Properties predicted by machine learning (not simulated directly)

crystal & symmetry & method & remark & estimated band gap E$_g$ [eV] \\
\hline
HgPb2Bi2 & I4/mmm & ML-hybrid DFT (HSE06) & - & 0.00 \\
YLuB4Rh2O12 & C2/c & ML-hybrid DFT (HSE06) & - & 3.51 \\
tetragonal Cs$_2$Rb$_2$Sc$_7$BiO$_{14}$ & P4/nmm & ML-hybrid DFT (HSE06) & - & 3.61 \\
orthorhombic KBa$_2$NpS$_5$ & Immm & ML-hybrid DFT (HSE06) & - & 1.31 \\
orthorhombic MgCdTeSe & I2$_1$2$_1$2$_1$ & ML-hybrid DFT (HSE06) & - & 2.21 \\
monoclinic HfRhAg$_{3}$O$_{5}$ & Cc & ML-hybrid DFT (HSE06) & - & 2.22 \\
orthorhombic Sc$_5$Pt$_2$Au$_3$Bi$_3$Sb$_2$ & Imm2 & ML-hybrid DFT (HSE06) & - & 0.00 \\
Hf7SeO16 & Aem2 & ML-hybrid DFT (HSE06) & - & 4.77 \\
orthorhombic BaZnF$_4$ & Cmc2$_1$ & ML-hybrid DFT (HSE06) & - & 7.06 \\
monoclinic Ba$_4$CaUSb$_2$O$_{11}$ & P2$_1$ & ML-hybrid DFT (HSE06) & - & 2.99 \\
hexagonal AlGa$_2$Ag$_{18}$F$_{36}$ & P6$_3$/mmc & ML-hybrid DFT (HSE06) & - & 0.00 \\
trigonal Ge$_3$S$_2$ & P-3m1 & ML-hybrid DFT (HSE06) & - & 0.13 \\
monoclinic SrScB$_3$Te$_4$S$_3$ & P2$_1$ & ML-hybrid DFT (HSE06) & - & 2.04 \\
orthorhombic EuTm$_2$Si$_4$O$_{12}$ & Cmme & ML-hybrid DFT (HSE06) & 4f levels left out & 2.45 \\
monoclinic RhFr$_{3}$Cl$_{6}$ & C2/m & ML-hybrid DFT (HSE06) & - & 3.60 \\
orthorhombic Rb$_4$Au$_2$GeP & Amm2 & ML-hybrid DFT (HSE06) & - & 0.81 \\
Be3ZnTe4 & P-4m2 & ML-G0W0 with spin-orbit coupling & - & 2.82 \\
Hf3B2Te & P-3m1 & ML-hybrid DFT (HSE06) & - & 0.00 \\
rhombohedral Cs$_4$AuI$_3$ & R-3 & ML-hybrid DFT (HSE06) & - & 4.08 \\
Y3Zr2O8F & P63/mmc & ML-hybrid DFT (HSE06) & - & 4.56 \\
orthorhombic Gd$_2$HfO$_5$ & Pnma & ML-hybrid DFT (HSE06) & - & 5.40 \\
trigonal ZnGeTeS$_6$ & P-31c & ML-hybrid DFT (HSE06) & - & 1.15 \\
monoclinic NiIr$_2$ & C2/m & ML-hybrid DFT (HSE06) & - & 0.00 \\
monoclinic In$_4$CrBr$_7$ & C2/m & ML-hybrid DFT (HSE06) & - & 0.87 \\
monoclinic MnN$_2$O$_4$·2H$_2$O & C2/c & ML-hybrid DFT (HSE06) & - & 3.62 \\
DyInSe3 & P63cm & ML-GW (G₀W₀@r²SCAN) & 4f levels left out & 2.05 \\
K3Ag2NiCl9 & P-3m1 & ML-hybrid DFT (HSE06) & - & 0.00 \\
CuAuGa2S4 & I-4 & ML-GW (G₀W₀@r²SCAN) & - & 1.27 \\
Hf3SnO8 & C2/c & ML-GW (G₀W₀@r²SCAN) & - & 6.05 \\
monoclinic K$_2$NaNpBr$_6$ & P2$_1$/c & ML-hybrid DFT (HSE06) & - & 3.81 \\
cubic Fr$_2$LiEuCl$_6$ & Fm-3m & ML-hybrid DFT (HSE06) & - & 2.25 \\
tetragonal HfTl$_3$B$_3$C$_{14}$N$_{16}$ & I4$_1$/a & ML-hybrid DFT (HSE06) & - & 4.33 \\